Surrogate-model predictions (not simulated directly):

Zr₂Ta₄Al₆Cu₃ [#139], vacancy-mediated Al self-diffusion, path: the easiest / ML-r2SCAN on a learned potential's paths / E_m: 0.83 eV
LaNaO₂ [#166], Na interstitial migration, ion charge: 1, path: the easiest / ML-HSE06 on a learned potential's paths / E_m: 0.34 eV
NdN [Fm-3m], N migration by the vacancy mechanism, charge: -3, path: the easiest / ML-r2SCAN on a learned potential's paths / E_m: 2.11 eV
ZnAl₂O₄ (zinc aluminate) [#74], Zn interstitial migration, ion charge: 2, path: the easiest / ML-HSE06 on a learned potential's paths / E_m: 0.15 eV
C₁₄H₁₂CdN₆O₂S₂ [#14], vacancy-mediated O self-diffusion, ion charge: -2, path: the easiest / ML-r2SCAN on a learned potential's paths / E_m: 1.16 eV
Dy₆Sc₂Se₃SO₈ [#33], vacancy-mediated O self-diffusion, ion charge: -2, path: the easiest / ML-r2SCAN on a learned potential's paths / E_m: 0.87 eV
Sr6Ti2O [Fm-3m], O migration by the vacancy mechanism, path: the easiest / ML-r2SCAN on a learned potential's paths / E_m: 2.37 eV
ZnO (zinc oxide) [#186], Zn interstitial migration, ion charge: 2, path: the easiest / ML-HSE06 on a learned potential's paths / E_m: 0.34 eV
BaCo₂O₄ [#62], vacancy-mediated O self-diffusion, ion charge: -2, path: the easiest / ML-HSE06 on a learned potential's paths / E_m: 1.28 eV
Tm₃Ti₄Te₄Rh₆C₈ [#10], C interstitial migration, path: the easiest / ML-r2SCAN on a learned potential's paths / E_m: 1.14 eV
AgMg₂GaS₄ [#121], S interstitial migration, path: the easiest / ML-HSE06 on a learned potential's paths / E_m: 0.66 eV
V₆Mo₅Cr [#65], Mo interstitial migration, path: the easiest / ML-r2SCAN on a learned potential's paths / E_m: 0.41 eV
BaPbAl₄O₈ [#8], vacancy-mediated Pb self-diffusion, ion charge: 3, path: the easiest / ML-r2SCAN on a learned potential's paths / E_m: 2.17 eV
YAg₅Te₄ [#15], vacancy-mediated Ag self-diffusion, ion charge: 2, path: the easiest / ML-HSE06 on a learned potential's paths / E_m: 0.33 eV
γ-calcium orthogermanate, Ca interstitial migration, ion charge: 2, path: the easiest / ML-HSE06 on a learned potential's paths / E_m: 0.53 eV
LiBa₂PaS₅ [#36], Li interstitial migration, ion charge: 1, path: the easiest / ML-HSE06 on a learned potential's paths / E_m: 0.46 eV
ZnSiO₃ (zinc metasilicate) [#148], vacancy-mediated Zn self-diffusion, ion charge: 2, path: the easiest / ML-HSE06 on a learned potential's paths / E_m: 0.49 eV
NaAlSe₂ [#122], vacancy-mediated Na self-diffusion, ion charge: 1, path: the easiest / ML-HSE06 on a learned potential's paths / E_m: 0.22 eV
CoGeAsO₆ [#15], vacancy-mediated O self-diffusion, ion charge: -2, path: the easiest / ML-r2SCAN on a learned potential's paths / E_m: 1.25 eV
GaNbO₄ (gallium niobate) [#12], vacancy-mediated Ga self-diffusion, ion charge: 3, path: the easiest / ML-HSE06 on a learned potential's paths / E_m: 1.53 eV
CuWO₄ (copper tungstate) [#2], vacancy-mediated Cu self-diffusion, ion charge: 2, path: the easiest / ML-HSE06 on a learned potential's paths / E_m: 1.37 eV
PtAuAl [#189], vacancy-mediated Au self-diffusion, path: the easiest / ML-r2SCAN on a learned potential's paths / E_m: 0.92 eV
NaB7N7(H2PO2) [P-1], Na migration by the vacancy mechanism, charge: 3, path: the easiest / ML-r2SCAN on a learned potential's paths / E_m: 1.00 eV
TiGe₃O₈ [#71], vacancy-mediated O self-diffusion, ion charge: -2, path: the easiest / ML-r2SCAN on a learned potential's paths / E_m: 1.42 eV
Ca₂MnVP₂O₉ [#14], vacancy-mediated Ca self-diffusion, ion charge: 2, path: the easiest / ML-HSE06 on a learned potential's paths / E_m: 1.72 eV
C₁₀H₂₀O₇ [#2], vacancy-mediated C self-diffusion, ion charge: 2, path: the easiest / ML-r2SCAN on a learned potential's paths / E_m: 1.14 eV
As₄Se₃ (tetraarsenic triselenide) [#166], vacancy-mediated As self-diffusion, path: the easiest / ML-r2SCAN+rVV10 on a learned potential's paths / E_m: 1.00 eV
NiNb2O6 [Pbcn], O migration by the vacancy mechanism, charge: -2, path: the easiest / ML-r2SCAN+U on a learned potential's paths / E_m: 1.08 eV
Sc₁₅CSe₅S₁₀O₂ [#47], vacancy-mediated Sc self-diffusion, path: the easiest / ML-r2SCAN on a learned potential's paths / E_m: 1.75 eV
Sc2SiTe [Cmcm], Te migration by the interstitial mechanism, path: the easiest / ML-r2SCAN on a learned potential's paths / E_m: 0.54 eV
KNiO₂ [#8], vacancy-mediated O self-diffusion, ion charge: -2, path: the easiest / ML-HSE06 on a learned potential's paths / E_m: 0.89 eV
Pd₄Cd₃ [#139], vacancy-mediated Pd self-diffusion, path: the easiest / ML-r2SCAN on a learned potential's paths / E_m: 1.02 eV